None of the values below was calculated or measured; each is a machine-learned estimate of what the named method would yield. Some random noise has been added.

Our ML-estimated r2SCAN estimate of the segregation energy (dopant energy at the best interface site minus that inside the semiconductor) for amorphous Al2Ti2O7 on Si(001) with interstitial Zr at the interface (remark: an idealized interface; a learned potential made the glass) is about -1.3 eV.
At the ML-estimated HSE06 level, the pair binding energy for interstitial B and one Mo atom in an interstitial position in adjacent positions in the GaN (P63mc) lattice (remark: all defects neutral) is about 1.7 eV.
In the ML-estimated HSE06 description of the Ta-on-Ga substitution immediately neighbouring the vanadium interstitial in GaN (remark: all defects neutral), the defect-pair binding energy is 0.9 eV.
Property: relaxed separation energy per unit area; system: an interface holding 6.7e14 atoms/cm² of Cl between Ag(111) and K2NiF4-type Sr2TiO4(001) (remark: this method failed a lab check: a work of adhesion's change between two substrates); ML-estimated r2SCAN+rVV10 value: 0.89 J/m2.
